Estimates, from a fitted model

Columns: ML-estimated fundamental gap [electron volts]; ML-estimated high-frequency dielectric constant
BaO7PtTi2 = 2.37, 5.4
MgO15Ta2Tm6 = 4.49, 3.97
AlAs2O8Yb = 3.95, 3.01
Bi3FIn2S7 = 1.38, 10.2
Ag4BaSe3 = 1.08, 8.3
SrMn0.5Sn0.5O3 = 2.37, 4.88
CsZr1.5W0.5O6 = 3.65, 3.77
CuGe4N4Pt = 1.39, 9.8